A fitted model's guesses (not calculations):

When PtNi2Nb (space group Cmcm) is calculated with ML-r²SCAN, the ε″ (interband, 2 eV) is 37.9.
We ran ML-r²SCAN on V2Ag6Rh (space group C2/m) and found that its ε″ (interband, 2 eV) is 23.2.
We ran ML-r²SCAN on Ru3FeCe2 (space group R-3m) and found that its ε″ (interband, 2 eV) is 31.4.
When AlHf4C2N (space group P63/mmc) is calculated with ML-r²SCAN, the ε″ (interband, 2 eV) is 16.9.
When MnVAs2 (space group P-3m1) is calculated with ML-r²SCAN, the ε″ (interband, 2 eV) is 15.9.
When Y2Ta2Ni3IrPt4 (space group I4/mmm) is calculated with ML-r²SCAN, the ε″ (interband, 2 eV) is 22.0.
We ran ML-r²SCAN on Ta3V2CrC (space group Fd-3m) and found that its ε″ (interband, 2 eV) is 31.7.
When Y3MgZn4 (space group R-3m) is calculated with ML-r²SCAN, the ε″ (interband, 2 eV) is 17.3.